Values estimated by a neural network (not calculations).

ML-r2SCAN+rVV10 predicts that a film of trigonal Nd2O2Se(01-11) on cubic CsH(100) has a shortest interfacial contact distance of 2.5 Å.

ML-r2SCAN+rVV10 gives a film of cubic PrH2(111) on tetragonal Ga2AsP(100) [zincblende (110)] a shortest interfacial contact distance of 2.3 Å.

ML-r2SCAN+rVV10 gives a film of monoclinic Pd7Se2(001) on orthorhombic Cr3C(001) a shortest interfacial contact distance of 2.4 Å.

ML-r2SCAN+rVV10 predicts that a film of monoclinic Ga2O3(100) on hexagonal BN(0001), lattice match 2 has a shortest interfacial contact distance of 3.0 Å.

ML-r2SCAN+rVV10 gives a film of orthorhombic BaSiO3(001) on hexagonal BaNiO3(10-10) a shortest interfacial contact distance of 2.6 Å.

ML-r2SCAN+rVV10 gives Fm-3m NaBr(100) on Pnma CaSnO3(001) a shortest interfacial contact distance of 2.3 Å.

ML-r2SCAN+rVV10 gives a film of cubic Ca3BiN(110) on tetragonal TiAl(101) a shortest interfacial contact distance of 2.3 Å.

ML-r2SCAN+rVV10 gives a film of monoclinic Ga2O3(100) on cubic BeTe(100) a shortest interfacial contact distance of 1.6 Å.

ML-r2SCAN+rVV10 gives a film of TiO2(101) [I41/amd] on orthorhombic PtGe2(101), lattice match 3 a shortest interfacial contact distance of 1.9 Å.

ML-r2SCAN+rVV10 predicts that a film of cubic Lu2O3(110) on orthorhombic InVO4(001) has a shortest interfacial contact distance of 2.0 Å.

ML-r2SCAN+rVV10 gives a film of cubic CrN(100) on cubic ThSe(100) a shortest interfacial contact distance of 2.4 Å.

ML-r2SCAN+rVV10 gives a film of hexagonal BeO(10-10) on cubic SrS(100) a shortest interfacial contact distance of 2.3 Å.

ML-r2SCAN+rVV10 gives a film of tetragonal CuAu(001) on cubic MgSc2S4(100) a shortest interfacial contact distance of 2.2 Å.

ML-r2SCAN+rVV10 predicts that P21 HfZrO4(102) [ferroelectric hafnia (210)] on Fm-3m CaF2(111) has a shortest interfacial contact distance of 2.1 Å.

ML-r2SCAN+rVV10 gives a film of trigonal Co2AlSi2(01-11) on cubic BaSnO3(110), lattice match 2 a shortest interfacial contact distance of 1.7 Å.

ML-r2SCAN+rVV10 predicts that a film of orthorhombic SiS2(110) on rhombohedral InGaZnO4(11-20) has a shortest interfacial contact distance of 2.7 Å.

ML-r2SCAN+rVV10 gives a film of rhombohedral CdCN2(11-20) on orthorhombic P(010) a shortest interfacial contact distance of 2.9 Å.

ML-r2SCAN+rVV10 predicts that a film of tetragonal Hf2Ge(101) on cubic SrTe(100) has a shortest interfacial contact distance of 2.9 Å.

ML-r2SCAN+rVV10 predicts that Fm-3m TiC(100) on Pnma YF3(010) has a shortest interfacial contact distance of 2.3 Å.

ML-r2SCAN+rVV10 predicts that a film of TiSi2(010) [Cmcm] on tetragonal MnF2(110) has a shortest interfacial contact distance of 2.0 Å.

ML-r2SCAN+rVV10 predicts that a film of hexagonal YbSi2(11-20) on cubic Rb2PtCl6(110) has a shortest interfacial contact distance of 2.5 Å.

ML-r2SCAN+rVV10 predicts that P63/mmc MoSe2(0001) on Im-3m Mo(110), fit 3 has a shortest interfacial contact distance of 2.6 Å.

ML-r2SCAN+rVV10 gives a film of cubic TmAu(110) on orthorhombic AlTaO4(010) a shortest interfacial contact distance of 2.2 Å.

ML-r2SCAN+rVV10 predicts that a film of tetragonal Pt2Si(112) on cubic CdTe(100) has a shortest interfacial contact distance of 2.6 Å.